Crystal  Symmetry  System  Method  Remark  Result
Zr6Fe6Co6Sn3Sb5  P321  -  ML-r2SCAN  -  modulus of rigidity (G) 72 GPa
PdP2O6(010) [Pmna] with a MgF2(110) [P42/mnm] overlayer  -  -  ML-r2SCAN+rVV10 with HSE06 band edges  -  valence band step from PdP2O6 to MgF2 -2.1 eV
Tm3Ga5O12  Fmm2  Cl on O's site  ML-HSE06  further charges may be stable; 4f levels left out  charge-state transition level (0/-) referenced to the VBM 4.7 eV
Mg6TaSnO6  P-1  neutral magnesium vacancy defect (VMg), Mg-rich growth conditions  ML-r2SCAN  -  defect formation energy 1.2 eV